A fitted model's guesses (not calculations)

[ML-r2SCAN] RhAlGa2 (P312, #149) (remark: probably metallic, and in good metals electrons carry most of the heat): minimum lattice thermal conductivity = 1.0 W/(m K)
[ML-r2SCAN] Zr3Al5Fe3Pd21 (Cmcm, #63): states at the Fermi level = 0.35 per eV per atom